A fitted model's guesses for real and hypothetical materials (not first-principles results)

Calculations on Mn21Gd2Te7O45 (space group R-3) with ML-HSE06 yield a high-frequency dielectric constant of 4.54.
With an ML model of a learned potential, we obtain for amorphous GeTeSe (atomic ratio Ge:Te:Se = 35:53:12) a mass per unit volume of 5.12 g cm⁻³.
With ML-r2SCAN, we obtain for Ta5Ga3Mo18 (space group R3m) an incompressibility of 243 GPa.
Calculations on ZnBi4Te6Se4 (space group P21) with ML-HSE06 yield a predicted bandgap of 0.88 eV.
With ML-r2SCAN, we obtain for Pd3Sn4Cr3Ag2O24 (space group R32) a formation energy per atom of -1.24 eV/atom.
With ML-r2SCAN, we obtain for the (01-11) surface of Lu12CN2 (space group P3m1) a surface energy γ of 1.21 J/m^2.
Calculations on SnZnAg2Te3S (space group Cm) with ML-HSEsol yield a formation energy per atom of -0.30 eV/atom.
With ML-r2SCAN, we obtain for AuGa2 on a zinc sulfide (110) substrate an interfacial energy per unit area (γ_int) of 0.69 J/m^2.
With ML-r2SCAN, we obtain for AlLa3Ba (space group C2/m) a modulus of rigidity (G) of 13.2 GPa.
Calculations on Si14H12F2CuO6 (space group P21/c) with ML-r²SCAN+rVV10 yield an incompressibility of 18.5 GPa.
With ML-r2SCAN, we obtain for antiperovskite SnY3C a modulus of rigidity (G) of 68 GPa.
With ML-r2SCAN, we obtain for the (010) surface of TaIrNi2 (space group Cmcm) a work function Φ of 4.99 eV.
With ML-r²SCAN+rVV10, we obtain for CaPO3F·2H2O (space group P-1) an incompressibility of 44.8 GPa.
Calculations on a neutral Sr-site vacancy (VSr) in Sr5Ta2O11 (space group C2/c) (strontium chemical potential at its upper limit) with ML-r2SCAN yield a defect formation enthalpy ΔH_f of 7.50 eV.
With ML-r2SCAN, we obtain for CaZrP2O8 (space group C2/c) an electron band mass of 3.7 m_0.
Calculations on Te replacing P (TeP) in CoP3 skutterudite with ML-r²SCAN with HSE06 band edges (remark: further charges may be stable) yield a transition level ε(0/−) measured from the VBM of 0.19 eV.